Compound & Symmetry & Theory & Shear modulus [GPa] \\
\hline
Mo$_2$Tc$_2$Co$_3$Sc$_4$C$_3$ & P$\bar{4}$2m & ML-DFT-PBEsol & 92 \\